ML estimates (not calculations)

Crystal, Theory, Remark, Electron barrier [eV]
amorphous Be0.9Si0.1O1.1 on Ge, ML-r2SCAN with hybrid band edges, a learned potential made the glass; this method failed a lab check, 4.08
amorphous Ca2La2O5 on monolayer MoS2, ML-r2SCAN with hybrid band edges, a learned potential made the glass; this method failed a lab check, 3.49
a-ScO1.71Ba0.19 in contact with monolayer WS2, ML-r2SCAN with hybrid band edges, a learned potential made the glass; this method failed a lab check, 2.95
a-NdO0.33N0.78 in contact with GaN, ML-r2SCAN with hybrid band edges, a learned potential made the glass; this method failed a lab check; 4f levels left out, 0.01
a-Ti0.7Lu0.3O1.85 in contact with InGaP2, ML-r2SCAN with hybrid band edges, a learned potential made the glass; this method failed a lab check, 0.88
amorphous Al0.6Zr0.4O1.7 on monolayer WSe2, ML-r2SCAN with hybrid band edges, a learned potential made the glass; this method failed a lab check, 1.34
a-Hf0.6Ti0.4O2 in contact with Ge, ML-r2SCAN with hybrid band edges, a learned potential made the glass; this method failed a lab check, 1.79
a-Ge0.7Si0.3Se2 in contact with 4H-SiC, ML-r2SCAN with hybrid band edges, a learned potential made the glass; this method failed a lab check, 0.60
a-ErScO3 in contact with monolayer MoTe2, ML-r2SCAN with hybrid band edges, a learned potential made the glass; this method failed a lab check; 4f levels left out, 2.68
a-Hf0.8Ti0.2O1.71N0.19 in contact with 4H-SiC, ML-r2SCAN with hybrid band edges, a learned potential made the glass; this method failed a lab check, 0.15
a-Zr2Ta2O9 in contact with GaN, ML-r2SCAN with hybrid band edges, a learned potential made the glass; this method failed a lab check, 1.32
amorphous N0.7Zr0.3O1.65 on GaN, ML-r2SCAN with hybrid band edges, a learned potential made the glass; this method failed a lab check, 1.78
a-Al0.7B0.3O0.6N0.6 in contact with 4H-SiC, ML-r2SCAN with hybrid band edges, a learned potential made the glass; this method failed a lab check, 1.10
a-Ge0.6Si0.4O1.22N0.52 in contact with GaN, ML-r2SCAN with hybrid band edges, a learned potential made the glass; this method failed a lab check, 1.58
a-Si0.7Al0.3O1.13N0.48 in contact with monolayer WS2, ML-r2SCAN with hybrid band edges, a learned potential made the glass; this method failed a lab check, 2.11
a-Sn0.9Al0.1O1.95 in contact with 4H-SiC, ML-r2SCAN with hybrid band edges, a learned potential made the glass; this method failed a lab check, -1.85
a-HfSiO4 in contact with InGaAs2, ML-r2SCAN with hybrid band edges, a learned potential made the glass; this method failed a lab check, 3.70
amorphous Al0.5P0.5O1.45N0.36 on GaN, ML-r2SCAN with hybrid band edges, a learned potential made the glass; this method failed a lab check, 3.69
a-Sc0.7Mg0.3O0.82N0.35 in contact with monolayer WS2, ML-r2SCAN with hybrid band edges, a learned potential made the glass; this method failed a lab check, 2.28
a-Ba0.6Ti0.4O1.4 in contact with GaN, ML-r2SCAN with hybrid band edges, a learned potential made the glass; this method failed a lab check, 1.81
a-Y0.7Ga0.3O1.5 in contact with GaSb, ML-r2SCAN with hybrid band edges, a learned potential made the glass; this method failed a lab check, 1.69
amorphous B2Sn2O5 on monolayer WSe2, ML-r2SCAN with hybrid band edges, a learned potential made the glass; this method failed a lab check, 0.60
amorphous Sr0.8B0.2O1.1 on 4H-SiC, ML-r2SCAN with hybrid band edges, a learned potential made the glass; this method failed a lab check, -0.34
a-SiO1.71N0.19 in contact with InAlAs2, ML-r2SCAN with hybrid band edges, a learned potential made the glass; this method failed a lab check, 3.31
a-Ta0.8La0.2O1.97N0.22 in contact with GaN, ML-r2SCAN with hybrid band edges, a learned potential made the glass; this method failed a lab check, 1.21
amorphous Y0.9Be0.1O1.45 on 4H-SiC, ML-r2SCAN with hybrid band edges, a learned potential made the glass; this method failed a lab check, 0.06
a-Lu0.6Hf0.4O1.7 in contact with 4H-SiC, ML-r2SCAN with hybrid band edges, a learned potential made the glass; this method failed a lab check, 0.43
amorphous HfO2 on monolayer MoSe2, ML-r2SCAN with hybrid band edges, a learned potential made the glass; this method failed a lab check, 1.90
a-Sr0.6Tm0.4O0.87N0.22 in contact with GaN, ML-r2SCAN with hybrid band edges, a learned potential made the glass; this method failed a lab check; 4f levels left out, 0.76
a-B0.7Pr0.3O1.5 in contact with GaN, ML-r2SCAN with hybrid band edges, a learned potential made the glass; this method failed a lab check; 4f levels left out, 3.23
a-Ga0.8Sr0.2O1.4 in contact with 4H-SiC, ML-r2SCAN with hybrid band edges, a learned potential made the glass; this method failed a lab check, -0.72
amorphous Si0.8B0.2Se1.63N0.18 on GaN, ML-r2SCAN with hybrid band edges, a learned potential made the glass; this method failed a lab check, 1.88